Surrogate-model predictions

## AlAs (space group F-43m), Ga migration by the vacancy mechanism, zinc-blende, on Al's site, paired with a vacancy of Al, charge -3
ML-r2SCAN results
rate-limiting migration barrier: 1.95 eV

## zinc-blende GaP, one Be atom in place of a host Ga atom next to Ca at a site normally held by Ga
ML-estimated HSE06 results
equilibrium binding energy at the valence band's top: 0.28 eV

## SiO2, diffusing Nb interstitials carrying total charge +3, α-quartz
estimated r2SCAN results
migration barrier: 0.75 eV

## HfO2, diffusing Pd interstitials, q = +1, monoclinic
ML-r2SCAN results
rate-limiting migration barrier: 2.83 eV

## bixbyite In2O3 (space group Ia-3), C atom at an interstitial site beside Hf in place of one In atom
ML-HSE06 results
remark: shallow levels aren't counted
thermodynamic charge transition level (+3/+1) from the valence band: 1.98 eV

## zinc-blende GaAs, first-neighbour pair formed by Ba substituting for Ga and Be occupying one Ga site
estimated HSE06 results
binding energy, neutral complex from neutral partners: 0.91 eV

## 3C-SiC, nearest-neighbor pair of a S_C substitution and Pd on the Si site
ML-estimated HSE06 results
association energy for Pd_Si(0) + S_C(+2) → Pd_Si–S_C(+2): 0.63 eV

## β-Ga2O3 (space group C2/m), K on Ga's site next to Zn on Ga's site
estimated HSE06 results
energy released by the reaction K_Ga(-1) + Zn_Ga(-1) → K_Ga–Zn_Ga(-2): 0.04 eV

## InGaZnO4 (space group P2/m), migration of interstitial Ta, ordered crystalline, charge +3
ML-estimated HSE06 results
migration barrier: 1.16 eV

## Co (space group P63/mmc), F_Co-V_Co pair, hcp
surrogate r2SCAN results
activation energy for migration: 0.7 eV

## La2O3 (space group P-3m1), Se_O bound to a nearest-neighbour O vacancy, q = +2, hexagonal
surrogate r2SCAN results
rate-limiting migration barrier: 1.91 eV

## wurtzite GaN, Cu on Ga's site next to Li on Ga's site
ML-predicted HSE06 results
remark: shallow levels aren't counted
position of the 0/-1 level above the VBM: 0.86 eV

## C (space group Fd-3m), Mn substituting for C as a nearest neighbour of As substituting for C
ML-predicted HSE06 results
binding energy (positive if they attract) (As_C(+1) + Mn_C(-1) → As_C–Mn_C(0)): 2.06 eV

## monoclinic ZrO2 (space group P21/c), single Nb atom replacing Zr adjacent to the K_i defect
ML-HSE06 results
stabilization energy of the pair in Nb_Zr(+1) + K_i(+1) → Nb_Zr–K_i(+2): -0.02 eV

## cubic Sc2O3, nearest-neighbor pair of a H interstitial and Hf in place of one Sc atom
ML-estimated HSE06 results
binding energy with pair and constituents neutral: 3.6 eV

## Si (space group Fd-3m), Nb on interstitial sites in charge state +2, diamond-cubic
surrogate r2SCAN results
activation energy for migration: 2.12 eV